## interface of GaAsSb (Sb fraction 0.5) with Ge on a (001) In₀.₂₅Al₀.₇₅As substrate
ML-HSE06+SOC results
remark: this method failed a lab check
electron barrier from the first layer into the second: -0.22 eV

## Rb2Nb2Tl2O7 (P4122)
ML-r2SCAN+rVV10 results
formation energy: -2.29 eV per atom

## Zr2Cu on N-terminated diamond(111)
ML-r2SCAN with HSE06 band edges results
remark: this method failed a lab check
electron barrier: 2.32 eV

## C₇H₄BrNO₃(001) surface (P2₁/c)
ML-r2SCAN+rVV10 results
ionization energy: 6.15 eV

## Cu(111)/HfGeO₄(112) (scheelite type)
ML-r2SCAN+rVV10 with HSE06 band edges results
electron barrier: 2.96 eV

## interface of In₀.₈₇₅Ga₀.₁₂₅As₀.₆₂₅P₀.₃₇₅ with InP on a (001) GaAs substrate
ML-HSE06+SOC results
remark: this method failed a lab check
hole barrier from the first layer into the second: 0.40 eV

## Rh1 Sn5 (C2/m)
ML-r2SCAN results
plasma frequency: 4.54 eV

## Cl3 Cs1 Pb1(111) surface (Pm3̄m), from the bulk band edges
ML-HSE06 results
ionization energy: 5.14 eV

## Ca6 Cu1 Pd1 (R3̄)
ML-r2SCAN results
plasma frequency: 2.94 eV

## Cr₂AlC(101̄0) on Y₃Al₅O₁₂(110)
ML-r2SCAN+rVV10 with HSE06 band edges results
remark: this method failed a lab check
electron barrier: 2.04 eV

## interface of NaSbO₃ with La₀.₅Bi₀.₅GaO₃ on a (001) BiScO₃ substrate
an ML model of a dielectric-dependent hybrid+SOC results
remark: this method failed a lab check
hole barrier from the first layer into the second: -1.10 eV

## non-crystalline 74B₂O₃–18.3Al₂O₃–7.7HfO₂ (mol%)
ML-r2SCAN+rVV10 results
remark: a learned potential made the glass
formation energy: -2.70 eV/atom

## Fe64 Ni1 Si63 (Pm3̄m)
ML-r2SCAN results
formation energy: -0.25 eV per atom

## Hf₅Sn₃ contact on AlN(0001)
ML-r2SCAN with HSE06 band edges results
remark: this method failed a lab check
electron barrier: 2.17 eV

## R-3m RbErO2(0001) on I4/mmm OsAl2(101)
ML-r2SCAN+rVV10 results
remark: this method failed a lab check
work of separation: 0.35 J/m²

## Ba4 Cr2 Fe3 O16 Ta1 (Cm)
ML-HSE06 results
estimated band gap: 1.52 eV